About these data: all values are estimated by a machine-learned model of the named method and are neither calculated nor measured. Some random noise has been added.

Property: relaxed work of separation (impurity left on the energetically preferred surface); system: Pd(001) in contact with baddeleyite-type HfO2(-111) across an interface containing 12.2 atoms of S per square nanometre (remark: this method failed a lab check: a work of adhesion's change between two substrates); ML-r2SCAN+rVV10 value: 0.50 J/m2.
In ML-r2SCAN+rVV10, the relaxed adhesion energy (work per area to split the interface, minimized over which surface keeps the impurity) associated with the Ni(001)/N-ended ε-TaN-type TaN(11-21) boundary decorated with Zr at 1.9 atoms per nm² (remark: this method has passed no lab check, and failed one on pairs that react) is 3.8 J/m2.
In the case of Sn(100) in contact with Ta-ended TaB2(0001) (aluminium diboride structure) across an interface containing F at a coverage of 0.30 ML (remark: not checked against measurements), the relaxed work of separation from ML-r2SCAN is about 1.81 J/m².
Within ML-r2SCAN, the work of separation for Ir(111) bonded to baddeleyite-type ZrO2(-111) with B at a dose of 1.4e15 cm^-2 in between (remark: not checked against measurements) comes to about 1.53 J/m2.
Here the relaxed interfacial work of separation for ZrO2(-111) (baddeleyite structure) covered first with 6.8e14 F atoms per square centimetre and then with Re(0001) (remark: not checked against measurements) is given by ML-r2SCAN as 1.51 J/m².
System: Nb(110) on HfO2(210) (polar orthorhombic hafnia structure) with B at an areal density of 6.1 nm^-2 trapped beneath the film (remark: not checked against measurements); functional: ML-r2SCAN; work of separation after relaxation: 1.79 J/m2.
Here the relaxed adhesion energy (work per area to split the interface, minimized over which surface keeps the impurity) for W2C(111) (ζ-Fe2N structure) covered first with 6.1 S atoms per square nanometre and then with Sc(0001) (remark: not checked against measurements) is given by ML-r2SCAN as 3.19 J/m².
Entry for the interface between CoAl(110) and TaN(10-10) (tungsten carbide structure) containing a sheet density of 2.6e14 O atoms per cm² (remark: this method has passed no lab check, and failed one on pairs that react): ML-r2SCAN+rVV10 relaxed work of adhesion = 1.7 J/m².
ML-r2SCAN puts the work of separation after relaxation for the interface between Sn(100) and Ta2O5(100) (B-type pentoxide structure) containing 6.6 P atoms per square nanometre (remark: not checked against measurements) at about 0.3 J/m2.
Our ML-r2SCAN+rVV10 estimate of the work of separation (relaxed separated slabs minus the joined interface, per unit area, with the impurity on its preferred side) for Sn(100) in contact with rock salt-type ZrN(001) across an interface containing N at a coverage of 0.67 ML (remark: this method has passed no lab check, and failed one on pairs that react) is 1.8 J/m².
What does ML-r2SCAN give for the relaxed work of adhesion of the Ag(111)/Al-ended 211 MAX-type Ti2AlC(0001) stack with C impurities at 9.3e14 cm⁻² between the layers (remark: not checked against measurements)? 0.8 J/m2.
The ML-r2SCAN data give the relaxed separation work for an interface holding B impurities at 1.3e15 cm⁻² between Mg(0001) and CrB-type YSi(010) (remark: not checked against measurements) as 1.7 J/m2.
When In(101)/sinoite-type Si2N2O(010) with Mg at 1.22 monolayer coverage between film and substrate (remark: this method failed its lab check) is treated with ML-r2SCAN+rVV10, the relaxed separation energy per unit area is 1.4 J/m2.
The ML-r2SCAN relaxed work of separation for an interface holding an amount of H equivalent to 1.43 ML between Tl(0001) and Ti-ended 211 MAX-type Ti2AlC(0001) (remark: not checked against measurements) is 0.60 J/m².
The ML-r2SCAN value of the separation energy per unit area (after relaxation, impurity kept on the side that minimizes the energy) for Ir(111) in contact with Ru-ended caesium chloride-type RuSi(111) across an interface containing Mn at a dose of 4.6e14 cm^-2 (remark: not checked against measurements) is about 3.81 J/m².
Density functional theory with ML-r2SCAN+rVV10 puts the relaxed work of separation for Ni(111) bonded to MgGa2O4(001) (spinel structure) with F at an areal density of 13.7 nm^-2 in between (remark: this method failed a lab check: a work of adhesion's change between two substrates) at 0.7 J/m².
When Cr(110) on MnP-type NiGe(011) with 12.6 atoms of Cl per square nanometre where the two meet (remark: this method has passed no lab check, and failed one on pairs that react) is treated with ML-r2SCAN+rVV10, the relaxed work of separation (impurity left on the energetically preferred surface) is about 0.84 J/m².
Evaluating the relaxed separation work (lower of the values for leaving the impurity on the film or on the substrate) for the Cu(001)/ruthenium diboride-type RuB2(110) junction incorporating O impurities at 1.1e15 cm⁻² (remark: this method has passed no lab check, and failed one on pairs that react) with ML-r2SCAN+rVV10 gives about 1.70 J/m2.
